# Neural-network predictions for materials that may not exist

ML-r2SCAN run on Sc3ZrBN3 [Pm-3m] finished: interconnect figure of merit ρλ = 16.8 ×10⁻¹⁶ Ω m²
ML-r2SCAN run on Al3 Pd4 Sn4 [Immm] finished: lowest bare plasma energy over all polarisations = 4.13 eV